{"formula": "Ti4La4BaO15", "sg": "P3c1", "xc": "ML-HSE06", "total (electronic + ionic) dielectric constant": 71}